Estimates for ideal, clean interfaces

We ran ML-r2SCAN+rVV10 on a monoclinic Ba2TiO4(10-1)/orthorhombic GeSe(001) stack and found that its work of separation W_sep is 0.73 J m-2. When a monoclinic MoO2(10-1)/hexagonal K3As(0001) stack is calculated with ML-r2SCAN+rVV10 (remark: this method failed a lab check: work of separation), the work of separation W_sep is 1.04 J m-2. When Nb(110) on Ti-ended PbTiO3(100) (tetragonal perovskite structure) is calculated with ML-r2SCAN+rVV10 (remark: this method failed a lab check: a work of adhesion's change between two substrates), the work of separation W_sep is 2.52 J m-2. We ran ML-r2SCAN+rVV10 on Pnma Ni3B(001) on Fd-3m YNi2(100) and found that its work of separation W_sep is 4.34 J m-2.